Surrogate-model predictions for possibly hypothetical materials (not simulated directly)

## monoclinic Cs1 Cu1 Ga1 Se6 (C2), T = 300 K
ML-r²SCAN results
lattice thermal conductivity without isotope scattering: 0.54 W/mK